Formula; Symmetry; Case; Method; Remark; Result
FeMoO4Cl; P4/nmm, #129; -; ML-hybrid DFT (HSE06); -; ε∞ 3.80
Ti6CoTe2; P-62m; -; ML-r²SCAN, quasi-harmonic to first order; -; direction-averaged linear expansion coefficient αL(300 K) computed with the r2SCAN functional 10.7 ×10⁻⁶ K⁻¹
monolayer ZrSe2 contacted by Cu(111); -; -; ML-r²SCAN+rVV10; -; unrelaxed work of separation W_sep 1.04 J m⁻²
ZrAg2; P6222; (0001) surface; ML-DFT (r2SCAN); -; work function 4.02 eV
NbCr2/SiGe(100); -; -; ML-r²SCAN with HSE06 band edges; this method failed a lab check; φBn 0.59 eV
Mg2InGa3Ge2Sb2As6; I-42m, #121; -; ML-r²SCAN+rVV10; -; average LTC at room temperature excluding isotope scattering, from r2SCAN Boltzmann transport calculations 12.5 W/m-K
Sr2InGa3Se8; C2, #5; -; ML-r²SCAN+rVV10; -; formation energy from the elements -1.19 eV/atom
amorphous Ge51Te37Se12; -; -; ML-r²SCAN with HSE06's shift; "a learned potential made the glass; this method failed a lab check"; estimated Tauc band gap 0.41 eV
SrY2Sn8GePd; I4/mmm, #139; -; ML-r²SCAN+rVV10; -; formation energy from the elements -0.46 eV/atom
melt-quenched amorphous Al0.67P0.19Na0.14O1.55; -; -; ML-DFT (r2SCAN); a learned potential made the glass; static dielectric constant ε0 6.77
CuCdSi3As5; P21, #4; -; ML-r²SCAN+rVV10; without LO-TO splitting; highest Γ-point phonon frequency 426 cm-1
CrB-structured VB(111)/Ir(001) interface; -; -; ML-r²SCAN+rVV10; this method failed a lab check; interface separation energy 5.75 J m⁻²
melt-quenched amorphous Zr0.28Ta0.26Si0.26H0.2 (density 3.049 g/cm³); -; -; ML-r²SCAN+rVV10; a learned potential made the glass; modulus of elasticity in tension 224 GPa
I4/mcm CoSn2(101) deposited on Pnma NaMgF3(010); -; -; ML-r²SCAN+rVV10 with HSE06 band edges; this method failed a lab check; φBn 3.75 eV
ErRhGe(10-10); P63mc, #186; -; ML-DFT (r2SCAN); -; surface energy σ 1.71 J m⁻²
melt-quenched amorphous Si0.79Sr0.21Ox; -; -; ML-DFT (r2SCAN); a learned potential made the glass; formation energy E_f -3.00 eV/atom
Li2CoAlO4; P63/mmc; at 300 K; ML-r²SCAN+U; -; lattice thermal conductivity without isotope scattering 25.5 W/m-K
R-3c LaAlO3(01-12) on Fd-3m ZnGa2O4(100); -; -; ML-r²SCAN+rVV10 with HSE06 band edges; -; band offset VBM(LaAlO3) − VBM(ZnGa2O4) 1.29 eV
amorphous Al16Ge4Te63Se17; -; -; ML-r²SCAN+D3; a learned potential made the glass; formation energy E_f -0.16 eV/atom
Ho3TmCo8Si8; I4/mmm, #139; -; ML-DFT (r2SCAN); -; room-temperature resistivity 18.1 μΩ cm
KO3; I4/mcm, #140; -; ML-DFT (r2SCAN); without LO-TO splitting; highest Γ-point phonon frequency 1112 cm-1
TiN(001) on MoSi2(001) (molybdenum disilicide structure); -; -; ML-r²SCAN+rVV10; this method failed a lab check; interface separation energy 1.86 J m⁻²
Tl3MnO3; P-1, #2; -; ML-r²SCAN+U; -; estimated energy band gap 1.06 eV
Co2Ge3S3; P1, #1; S diffusing interstitially, path: the easiest; ML-r²SCAN+rVV10 on a learned potential's paths; -; migration barrier 0.76 eV